compound	symmetry	theory	result
Ca2AsO3N	Pnma	ML-HSE06	electronic permittivity 3.35
rhombohedral LiVS$_2$	R$\bar{3}$m	ML-r²SCAN+U and HSE06	electronic permittivity 7.38
tetragonal NbVCo$_2$Si$_2$	P$\bar{4}$m2	ML-r²SCAN	electronic permittivity 22.8
tetragonal CrCo$_2$RhF$_{12}$	P4$_2$/m	ML-HSE06	electronic permittivity 3.01
monoclinic Hf$_2$Be$_2$Tc$_3$Mo$_3$AsSe$_{12}$	P2$_1$	ML-HSE06, on the structure from r²SCAN+rVV10	electronic permittivity in HSE06 12.3
cubic ordered Ba$_{1.5}$Ca$_{0.5}$MgTeO$_2$	Fd$\bar{3}$m	ML-HSE06	electronic permittivity 4.69
orthorhombic WO(PO$_4$)	Pna2$_1$	ML-HSE06	electronic permittivity 4.23
PbNbO4	C2/m	ML-r²SCANh	electronic permittivity 5.04
orthorhombic Eu$_2$Y$_3$Se$_4$I$_3$Br$_2$	Pnma	ML-r²SCAN and r²SCAN+rVV10	electronic permittivity 5.24
K2UCl6	#164	ML-r²SCAN+U and HSE06	electronic permittivity 2.73
MnAl2Si	P21/c	ML-HSE06+D3	electronic permittivity 20.8
normal spinel In$_2$MgS$_4$	-	ML-HSE06	electronic permittivity 5.51
rhombohedral Na$_2$SnF$_6$	R32	ML-r²SCAN	electronic permittivity 1.89
cubic TlCdCl$_3$	I$\bar{4}$3m	ML-r²SCAN and r²SCAN+rVV10	electronic permittivity 3.77
monoclinic Cs$_2$PaSe$_3$	C2/m	ML-r²SCAN	electronic permittivity 4.71
monoclinic Be$_2$B$_6$O$_{11}$	P2$_1$	ML-r²SCAN0	electronic permittivity 2.81
triclinic Ba$_3$LaV$_4$Sn$_4$F$_{24}$	P1	ML-HSE06	electronic permittivity 2.92
monoclinic Mg$_2$ZrF$_7$	C2/c	ML-r²SCAN and HSE06	electronic permittivity 2.25
GeO	Cmce	ML-r²SCAN	electronic permittivity by r2SCAN 6.14
triclinic CaMgAlAgS$_4$	P$\bar{1}$	ML-r²SCAN	electronic permittivity by r2SCAN 4.95
trigonal Sr$_2$MnTaO$_6$	P$\bar{3}$m1	ML-HSE06	electronic permittivity 4.67
triclinic SrV$_8$Cr$_2$Si$_3$O$_{20}$	P$\bar{1}$	ML-r²SCAN	electronic permittivity by r2SCAN 6.16
hexagonal Bi$_4$Ti$_3$O$_{12}$	P6$_3$mc	ML-HSE06	electronic permittivity 5.87
Li2AgAl3Si3O12	Cc	ML-r²SCAN	electronic permittivity by r2SCAN 2.52